Machine-learning estimates, not calculations

formula; functional; remark; result
CaCO3(10−14) (calcite structure)–TiN(001) interface; estimated r2SCAN+rVV10; this method failed a lab check: a work of adhesion's change between two substrates; separation work 0.77 J/m²
YB2(10−11) (aluminium diboride structure)–Mo(110) interface; estimated r2SCAN+rVV10; this method has passed no lab check, and failed one on pairs that react; separation work 3.45 J/m²
cubic Ar(111)/triclinic CaGe2O5(100) junction; estimated r2SCAN+rVV10; -; ideal work of separation (W_sep) 0.16 J/m²
cubic Rb2SnCl6(111)/orthorhombic Sr2PdO3(001) junction; estimated r2SCAN+rVV10; -; ideal work of separation (W_sep) 0.42 J/m²
YF3(111) (β-YF3 structure)–Nb(110) interface; estimated r2SCAN+rVV10; this method failed a lab check: a work of adhesion's change between two substrates; separation work 0.95 J/m²
P-6m2 WC(10-10) on R-3m AgScO2(01-12); estimated r2SCAN+rVV10; this method failed a lab check: work of separation; ideal work of separation (W_sep) 1.29 J/m²
tetragonal Hf2Si(101)/rutile RuO2(110) junction; estimated r2SCAN+rVV10; -; ideal work of separation (W_sep) 4.78 J/m²
tetragonal Sn(110)/tetragonal K2MgH4(001) junction; estimated r2SCAN+rVV10; this method failed a lab check: work of separation; ideal work of separation (W_sep) 0.35 J/m²